Machine-learning estimates, not calculations

We ran estimated HSE06 on a F-on-O substitution paired with a La-on-Hf substitution in monoclinic hafnium dioxide and found that its pair binding energy (> 0 is attractive) for F_O⁺¹ + La_Hf⁰ -> (F_O–La_Hf)⁺¹ is 0.33 eV. We ran ML-estimated r2SCAN on As_i diffusion in 3C-carborundum (q=+3) and found that its migration barrier is 3.52 eV. We ran surrogate HSE06 on an As-on-Ge substitution paired with a Hf-on-Ge substitution in rutile germanium oxide (P42/mnm, tetragonal) and found that its pair binding energy (> 0 is attractive) for EF = Ev + Eg/2 is 0.12 eV. When a N-on-O substitution paired with an interstitial C atom in quartz (silicon(IV) oxide) (P3221, trigonal) is calculated with surrogate HSE06 (remark: shallow levels aren't counted), the (0/−1) CTL above the VBM is 5.53 eV. When P_i diffusion in germanium (q=+1) is calculated with surrogate HSE06, the migration barrier is 0.6 eV. We ran estimated HSE06 on a La-on-Ga substitution paired with an interstitial C atom in monoclinic gallia and found that its pair binding energy (> 0 is attractive) for La_Ga⁰ + C_i⁰ -> (La_Ga–C_i)⁰ is 0.31 eV. We ran surrogate HSE06 on interstitial Al paired with an interstitial Li atom in aluminium nitride and found that its pair binding energy (> 0 is attractive) for Al_i⁻¹ + Li_i⁺¹ + e⁻ -> (Al_i–Li_i)⁻¹ is 1.64 eV. We ran ML-predicted HSE06 on a C-on-Zr substitution paired with an interstitial Li atom in monoclinic ordered Hf0.5Zr0.5O2 (Pc, monoclinic) (an ordered alloy) and found that its pair binding energy (> 0 is attractive) for C_Zr⁺¹ + Li_i⁺¹ -> (C_Zr–Li_i)⁺² is 0.99 eV. We ran ML-HSE06 on Cl on O's site next to Sn on Zr's site in monoclinic ZrO2 (P21/c) and found that its pair binding energy (> 0 is attractive) for neutral pair from neutral constituents is 1.14 eV. When a Be-on-Ga substitution paired with a Na-on-Ga substitution in gallium mononitride is calculated with surrogate HSE06, the pair binding energy (> 0 is attractive) for neutral pair from neutral constituents is 1.23 eV. We ran ML-predicted HSE06 on a Sc-on-Mo substitution paired with a Ta-on-Mo substitution in molybdenite (molybdenum(IV) sulfide) (P63/mmc, hexagonal) (remark: shallow levels aren't counted) and found that its (−1/−2) CTL above the VBM is 0.4 eV. We ran ML-HSE06 on a Ca-on-In substitution paired with an interstitial F atom in bixbyite indium sesquioxide (Ia-3, cubic) and found that its pair binding energy (> 0 is attractive) for Ca_In⁰ + F_i⁰ -> (Ca_In–F_i)⁰ is 0.84 eV. When a substitutional B atom paired with a substitutional S atom in elemental silicon is calculated with surrogate HSE06, the pair binding energy (> 0 is attractive) for B_Si⁻¹ + S_Si⁺² -> (B_Si–S_Si)⁺¹ is 0.8 eV.